# Machine-learning estimates (not simulated directly)

[ML-HSE06+SOC] Si1−xSnx (x = 0.03125)/Si1−xGex (x = 0.5), strained to Si (110) (remark: this method failed a lab check): hole barrier from the first layer into the second = -0.40 eV
[ML-HSE06+SOC] InxAl1−xAs (x = 0.5)/Cd0.4375Mg0.5625S0.8125Se0.1875, strained to In0.125Ga0.875As (001) (remark: this method failed a lab check): hole barrier from the first layer into the second = 1.65 eV
[ML-HSE06+SOC] AlAs0.1875P0.625Sb0.1875/ZnS, strained to GaAs0.1875P0.8125 (001) (remark: this method failed a lab check): hole barrier from the first layer into the second = 1.43 eV
[ML-HSE06+SOC] In0.5625Ga0.4375As0.375P0.625/InP on AlSb(110) (remark: this method failed a lab check): hole barrier from the first layer into the second = 0.26 eV
[ML-HSE06+SOC] HgxZn1−xSe (x = 0.5)/GaSb, strained to In0.75Al0.25As (001) (remark: this method failed a lab check): hole barrier from the first layer into the second = -1.09 eV
[ML-HSE06+SOC] AlxGa1−xAs (x = 0.75)/InAs1−xPx (x = 0.375), strained to GaAs (001) (remark: this method failed a lab check): hole barrier from the first layer into the second = -0.54 eV
[ML-HSE06+SOC] In0.3125Al0.6875As0.375P0.625/Ge, strained to Ge (001) (remark: this method failed a lab check): hole barrier from the first layer into the second = -1.19 eV
[ML-HSE06+SOC] InxAl1−xP (x = 0.5625)/In0.9375Ga0.0625As0.25P0.75, strained to GaAs (001) (remark: this method failed a lab check): hole barrier from the first layer into the second = -0.56 eV